Within ML-PBEsol + spin-orbit coupling, YbSc2 [Fd-3m] is found to have a resistivity ρ at 300 K of 68 μΩ·cm.
Within ML-r2SCAN with hybrid band edges, a 1L-WSe2 channel with an a-Be0.6Sr0.4O dielectric (remark: a learned potential made the glass; this method failed a lab check) is found to have a conduction band offset Ec(insulator) − Ec(semiconductor) of 3.19 eV.
A (101) slab of HfNbSn [I4/mmm] was studied in ML-r²SCAN, where its specific surface energy equals 2.00 J/m^2.
Within ML-r²SCAN, tellurium aluminum hafnium oxide glass (Te0.46Al0.45Hf0.09O1.775) (remark: a learned potential made the glass) is found to have a total dielectric constant (electronic + ionic) of 12.9.
Within ML-r2SCAN+D4, InGeSe [R-3m] is found to have a bulk modulus of 31.6 GPa.
Within an ML model of a dielectric-dependent hybrid + spin-orbit coupling, the interface of β-Al0.25In0.5Ga1.25O3 with β-AlGa0.75In0.25O3 on a (001) β-Ga2O3 substrate (remark: this method failed a lab check) is found to have a valence band offset Ev(first layer) − Ev(second layer) of 0.33 eV.
Within ML-r²SCAN, Sr4W14N21 [P-6] is found to have an estimated band-gap energy of 0.00 eV.
Within ML-r²SCAN, ScAl2N3 [Cmc2_1] is found to have a G-modulus of 83 GPa.
Within ML-r2SCAN+rVV10 with HSE06 band edges, γ-Bi2MoO6 (100) with an α-CdP2 (010) overlayer, coincidence cell 2 is found to have a valence band offset Ev(film) − Ev(substrate) of 2.32 eV.
Within ML-r2SCAN with HSE06 band edges, C on B's site in BPO4 [I-4] (remark: further charges may be stable) is found to have a donor level (0/+1) above Ev of 5.47 eV.
Within ML-r²SCAN, Gd2TiCoO7 [Cmcm] (300 K) is found to have a lattice contribution to thermal conductivity in the isotopically pure limit of 5.2 W/(m K).
a D8m V5Si3 (110)/half-Heusler ZrCoBi (110) junction was studied in ML-r2SCAN+rVV10 (remark: this method failed a lab check), where its separation work equals 3.40 J/m^2.
The Cr_Ge defect in germanium disulfide [P4_2/nmc] was studied in ML-r2SCAN+rVV10 with HSE06 band edges (remark: further charges may be stable), where its acceptor level (-1/0) above Ev equals 1.38 eV.
Within ML-r²SCAN, a (10-11) slab of SnSb2Te4 [R-3m] is found to have a valence band maximum below the vacuum level of 4.85 eV.
the ScRh3–diamond (110) interface was studied in ML-r2SCAN with HSE06 band edges (remark: this method failed a lab check), where its φBn equals 4.22 eV.
Within ML-r²SCAN, Rb2Mg3H8 [C2/m] is found to have an estimated band-gap energy of 3.71 eV.
Within ML-r²SCAN, YNi4As2 [R-3m] is found to have a plasma frequency ωp of 3.99 eV.
Within ML-r2SCAN with hybrid band edges, a 1L-WSe2 channel with an a-Zn2Pr2O5 dielectric (remark: a learned potential made the glass; this method failed a lab check; 4f levels left out) is found to have a conduction band offset Ec(insulator) − Ec(semiconductor) of 1.77 eV.
Within ML-r²SCAN, Cs2TlYbF6 [Fm-3m] is found to have a direction-averaged phonon thermal conductivity of the isotopically pure crystal at 300 K from the Boltzmann transport equation with r2SCAN of 0.83 W/(m K).
Within ML-r2SCAN+rVV10 with HSE06 band edges, tetragonal Ga2AsP (100) [zincblende (110)] with a chalcopyrite-type CuPN2 (101) overlayer is found to have a valence band offset Ev(film) − Ev(substrate) of -0.81 eV.
Within ML-r²SCAN, the (101) surface of Th6ScAl3Ga3 [I4/mmm] is found to have a work function Φ of 3.41 eV.
Within ML-r²SCAN, Y4Cu3Pt [P4/mmm] is found to have a G-modulus of 36.4 GPa.
C15 YRh2 (100) deposited on trigonal La2O2S (01-11) was studied in ML-r2SCAN+rVV10 with HSE06 band edges (remark: this method failed a lab check), where its φBn equals 1.18 eV.
ZnIn2SiSb4 [I-42m] was studied in ML-r2SCAN+rVV10, where its bulk modulus equals 51.4 GPa.
Within ML-r2SCAN+rVV10, a (011) slab of Ag3SeF2 [Immm] is found to have a specific surface energy of 0.51 J/m^2.
Within ML-r²SCAN, Fe2Co3Ir4 [C2/m] is found to have a plasma frequency ωp of 3.91 eV.
Ca5P8 [C2/m] was studied in ML-DD-r2SCANH, where its estimated band-gap energy equals 2.05 eV.
amorphous SiO2/HfO2 with an oxide layer of Pa, at 3.6×10¹⁴ cations/cm² was studied in ML-r²SCAN (remark: a learned potential made the glass; this method failed a lab check; the HfO2 is largely crystalline), where its ΔVth equals -0.213 V.
Within ML-r2SCAN with HSE06 band edges, the Zn_Y defect in yttrium oxide [P-3m1] (in the growth limit that most favours this defect) (remark: further charges may be stable) is found to have a defect formation energy with EF halfway between the VBM and CBM of 0.35 eV.
Within ML-r²SCAN, a-SiO2/(Ce,Sm)Ox/a-HfO2 (Ce:Sm = 50:50 in the interlayer) (remark: a learned potential made the glass; this method failed a lab check; the HfO2 is largely crystalline) is found to have a ΔVth of -0.480 V.
Within ML-r²SCAN, the neutral V_Cu defect in YCu12 [I4/mmm] (Cu-rich) is found to have an energy of formation of 0.94 eV.
Within ML-r²SCAN, BeZnO2 [P63/mmc] is found to have an electronic dielectric constant of 3.63.